Machine-learning estimates, not calculations

compound	symmetry	system	theory	result
rutile TiO2	P42/mnm	Re on Ti's site next to interstitial Li	estimated HSE06	binding energy (positive if they attract) (Re_Ti(-1) + Li_i(+1) → Re_Ti–Li_i(0)) 0.15 eV
HZO (HfZrO4)	No. 7	nearest-neighbor Hf_{O}–In_{Hf} pair, ordered arrangement of the alloy atoms	estimated HSE06	binding energy (positive if they attract) (Hf_O(+1) + In_Hf(-1) → Hf_O–In_Hf(0)) 1.04 eV